Estimated by a model fitted to DFT

Fm-3m HfN(100) on a Fm-3m Pb(100) substrate was studied in ML-predicted r2SCAN+rVV10, where its W<sub>sep</sub> equals 1.32 J m⁻².
Within ML-predicted r2SCAN+rVV10, P6<sub>3</sub>mc Ru<sub>7</sub>B<sub>3</sub>(0001) on a Pm-3m TiRu(111) substrate is found to have a W<sub>sep</sub> of 5.06 J m⁻².
P-31m SrSb2O6(10-11) on Fm-3m KCl(110) was studied in ML-predicted r2SCAN+rVV10, where its W<sub>sep</sub> equals 0.45 J m⁻².
Within ML-predicted r2SCAN+rVV10, Fm-3m ThO<sub>2</sub>(111) on a Pmc2<sub>1</sub> AlInN<sub>2</sub>(110) [wurtzite (10-10)] substrate is found to have a W<sub>sep</sub> of 1.34 J m⁻².
the Sc-terminated ScB<sub>2</sub>(11−21) (aluminium diboride type)–Cd(0001) interface was studied in ML-predicted r2SCAN+rVV10 (remark: this method has passed no lab check, and failed one on pairs that react), where its W<sub>sep</sub> equals 1.55 J m⁻².
Within ML-predicted r2SCAN+rVV10, P6/mmm AlB<sub>2</sub>(10-12) on an Im-3m Fe(110) substrate is found to have a W<sub>sep</sub> of 4.19 J m⁻².
P6/mmm VB2(10-12) on Fd-3m Si(100) was studied in ML-predicted r2SCAN+rVV10 (remark: this method failed a lab check: work of separation), where its W<sub>sep</sub> equals 3.21 J m⁻².
P6<sub>3</sub>/mmc Ti<sub>2</sub>AlN(0001) on a P-1 Bi<sub>4</sub>O<sub>7</sub>(010) substrate was studied in ML-predicted r2SCAN+rVV10 (remark: this method failed a lab check: work of separation), where its W<sub>sep</sub> equals 3.8 J m⁻².
Within ML-predicted r2SCAN+rVV10, R-3m CuGaO<sub>2</sub>(01-12) on an I-42d CuInSe<sub>2</sub>(110) substrate is found to have a W<sub>sep</sub> of 0.48 J m⁻².
Pm-3m Ti<sub>3</sub>AlC(111) on a P-6m2 TaN(10-11) substrate was studied in ML-predicted r2SCAN+rVV10, where its W<sub>sep</sub> equals 4.26 J m⁻².
Im-3m Li(100) on Fd-3m Lu2Sn2O7(110) was studied in ML-predicted r2SCAN+rVV10 (remark: this method failed a lab check: work of separation), where its W<sub>sep</sub> equals 2.29 J m⁻².
Within ML-predicted r2SCAN+rVV10, Im-3m Fe(100) on an Im-3m Ta(111) substrate is found to have a W<sub>sep</sub> of 4.64 J m⁻².
Within ML-predicted r2SCAN+rVV10, Fm-3m NiSi<sub>2</sub>(110) on a P2<sub>1</sub>/c Pd<sub>7</sub>Se<sub>2</sub>(001) substrate is found to have a W<sub>sep</sub> of 2.61 J m⁻².
P6<sub>3</sub>/mmc BN(0001) on a P4/nmm ThOTe(001) substrate was studied in ML-predicted r2SCAN+rVV10, where its W<sub>sep</sub> equals 0.34 J m⁻².
Within ML-predicted r2SCAN+rVV10, P2<sub>1</sub>/m TaSe<sub>3</sub>(001) on a P4/mmm CuAu(101) substrate is found to have a W<sub>sep</sub> of 1.03 J m⁻².
P6222 TaGe2(10-11) on C2/m TiO(20-1) was studied in ML-predicted r2SCAN+rVV10, where its W<sub>sep</sub> equals 2.25 J m⁻².
Fm-3m Pd(111) on a C2/m Nb<sub>6</sub>C<sub>5</sub>(021) substrate was studied in ML-predicted r2SCAN+rVV10, where its W<sub>sep</sub> equals 3.66 J m⁻².
Within ML-predicted r2SCAN+rVV10, K(110) on ZrO2(001) (tetragonal zirconia structure) (remark: this method failed a lab check: a work of adhesion's change between two substrates) is found to have a W<sub>sep</sub> of 0.74 J m⁻².
Pnma Co2Si(100) on Pc Ag2ZnSiO4(010) was studied in ML-predicted r2SCAN+rVV10 (remark: this method failed a lab check: work of separation), where its W<sub>sep</sub> equals 2.22 J m⁻².
Within ML-predicted r2SCAN+rVV10, Pm-3m ScAl<sub>3</sub>(100) on a Pa-3 RuTe<sub>2</sub>(100) substrate (remark: this method failed a lab check: work of separation) is found to have a W<sub>sep</sub> of 1.54 J m⁻².
Within ML-predicted r2SCAN+rVV10, Pm-3m MgAg(100) on Pm-3m HoHg(110) is found to have a W<sub>sep</sub> of 1.93 J m⁻².
Pm-3m PrHg(110) on a Fd-3m YRh<sub>2</sub>(100) substrate was studied in ML-predicted r2SCAN+rVV10, where its W<sub>sep</sub> equals 2.9 J m⁻².
Within ML-predicted r2SCAN+rVV10, Fm-3m ThGe(100) on Cmcm TiSi2(001) is found to have a W<sub>sep</sub> of 1.9 J m⁻².
Within ML-predicted r2SCAN+rVV10, P4/mmm BaNb<sub>7</sub>O<sub>9</sub>(001) on a P6<sub>3</sub>/mmc BN(0001) substrate (remark: this method failed a lab check: work of separation) is found to have a W<sub>sep</sub> of 0.57 J m⁻².